Sr2CaRu (space group Pnma) by ML-r²SCAN → shear modulus 13 GPa
LiTiMo$_{3}$Si$_{8}$N$_{16}$ (space group P6$_{3}$/mmc) by ML-r²SCAN → shear modulus 72 GPa
CaMnSiS4 (space group Pmn21) by ML-r2SCAN+rVV10 → shear modulus 20 GPa
SrPdO$_{2}$ (strontium palladium oxide) (space group Cmme) by ML-r²SCAN → shear modulus 38 GPa
Na$_{2}$ZrTeO$_{6}$ (space group R3) by ML-r²SCAN → shear modulus 51 GPa
AlIn$_{3}$Ga$_{8}$FeNi$_{3}$ (space group P4$_{2}$/m) by ML-r2SCAN+rVV10 → shear modulus 46 GPa
LiLa6Tl2Sb (space group I4/m) by ML-GGA-PBEsol → shear modulus 18 GPa
Ba$_{3}$Ti$_{4}$O$_{4}$ (barium titanium oxide) (space group P2/c) by ML-r²SCAN → shear modulus 31 GPa
BaIn$_{2}$Si$_{2}$Ni$_{2}$Bi$_{2}$S$_{9}$ (space group Pbam) by ML-r²SCAN → shear modulus 24 GPa
Li$_{2}$Mn$_{2}$Si$_{3}$ (lithium manganese silicide) (space group R-3m) by ML-r²SCAN → shear modulus 48 GPa
CsBa$_{2}$SrSb$_{2}$Au$_{3}$ (space group I4mm) by ML-r2SCAN+rVV10 → shear modulus 17 GPa
Ca$_{2}$LaAgF$_{8}$ (calcium lanthanum silver fluoride) (space group P4/mmm) by ML-r²SCAN → shear modulus 32 GPa